# Properties predicted by machine learning for real and hypothetical materials

Q: What does ML-HSE06 on a learned potential's paths give for interstitial fluorine (F_{i}) diffusion in SrYAl3In3F23 (P2_1) (ion charge: -1, path: the easiest)?
A: The diffusion barrier is 0.51 eV.

Task: estimate the ML-r²SCAN result for a neutral oxygen vacancy in Ba4In2O7 (P2_1/c) (O-rich limit).
Answer: formation enthalpy 3.35 eV

Task: estimate the ML-r²SCAN+rVV10 result for Sr5S4 (R-3m).
Answer: estimated band gap 0.00 eV

Q: What does ML-r²SCAN give for TlV in contact with HfO2 (remark: a learned potential made the glass)?
A: The unrelaxed work of adhesion is 0.58 J/m².

Q: What does ML-r²SCAN give for HfGa6SnPd5 (P4/mmm)?
A: The estimated band gap is 0.00 eV.

Q: What does ML-r²SCAN give for Cs2YbF5 (C2/m)?
A: The estimated band gap is 1.12 eV.

Task: estimate the ML-r²SCAN result for a film of Os on Cd2SeTe(001).
Answer: interfacial energy per unit area (γ_int) 2.01 J/m²

Q: What does ML-r²SCAN+U give for FeMn2SnO6 (Pc) (remark: without LO-TO splitting)?
A: The highest Γ-point phonon frequency is 651 cm-1.

Q: What does ML-r²SCAN+rVV10 with HSE06 band edges give for the Ta(111)–1L-MoTe2 interface (remark: this method failed a lab check)?
A: The n-type SBH is 0.63 eV.

Q: What does ML-r²SCAN give for YTmIn4N6 (P-1) (remark: without LO-TO splitting)?
A: The highest Γ-point phonon frequency is 619 cm-1.

Q: What does ML-r²SCAN+U give for Cr4(Gd4O13)(GdO4)(Gd2O7) (P-1)?
A: The estimated band gap is 0.39 eV.

Q: What does ML-r²SCAN give for Lu12B3AuO24 (R-3)?
A: The electron band mass is 8.0 m₀.

Task: estimate the ML-r²SCAN with HSE06 band edges result for a manganese dopant on a molybdenum site in Rb8ZrMo6O24 (C2/m) (growth conditions giving the lowest defect formation energy) (remark: further charges may be stable).
Answer: formation energy ΔEf with the Fermi level at the center of the bandgap 2.27 eV

Q: What does ML-r²SCAN+rVV10 give for the (110) surface of Li3AuI4 (P-43m)?
A: The surface energy is 0.19 J/m².

Task: estimate the ML-r²SCAN+rVV10 with HSE06 band edges result for Bi(0001) on NaCl(001) (rock salt structure).
Answer: n-type SBH 3.16 eV

Task: estimate the ML-r²SCAN result for Pd4IrS (C2/c).
Answer: Drude plasma frequency 3.15 eV